Surrogate-model predictions (not calculations)

With ML-r²SCAN+U shifted to the HSE06 gap, we obtain for FeBeO2I (C2/m) a refractive index at 589 nm of 2.42.
Calculations on Ga5Sc6Y9Se30 (Immm) with ML-r²SCAN+rVV10 shifted to the HSE06 gap yield a refractive index at 589 nm of 3.04.
Calculations on CsLuTe2O8 (R-3m) with ML-r²SCAN shifted to the HSE06 gap yield a refractive index at 589 nm of 1.79.
With ML-r²SCAN+rVV10 shifted to the HSE06 gap, we obtain for Tl2NaRbBr2F2 (C2/m) a refractive index at 589 nm of 1.94.
Calculations on C14H20MoP2O14 (P-1) with ML-r²SCAN+U+rVV10 shifted to the HSE06 gap yield a refractive index at 589 nm of 1.85.
With ML-r²SCAN+rVV10 shifted to the HSE06 gap, we obtain for HgBa2Br6 (P2_1/c) a refractive index at 589 nm of 2.04.
With ML-r²SCAN shifted to the HSE06 gap, we obtain for Cs4ScF7 (F-43m) a refractive index at 589 nm of 1.49.
Calculations on PuMnSr2O6 (Fm-3m) with ML-r²SCAN+U shifted to the HSE06 gap yield a refractive index at 589 nm of 2.75.
With ML-r²SCAN+rVV10 shifted to the HSE06 gap, we obtain for C11H14BrN3O (P21) a refractive index at 589 nm of 1.79.
With ML-r²SCAN+rVV10 shifted to the HSE06 gap, we obtain for Zn2H12Se14S6O (P21/m) a refractive index at 589 nm of 2.70.
With ML-r²SCAN+rVV10 shifted to the HSE06 gap, we obtain for C24H32CuN8O4Se2 (P-1) a refractive index at 589 nm of 1.77.
With ML-r²SCAN+U+rVV10 shifted to the HSE06 gap, we obtain for beryllium perrhenate (BeRe2O8) (P-3m1) a refractive index at 589 nm of 2.04.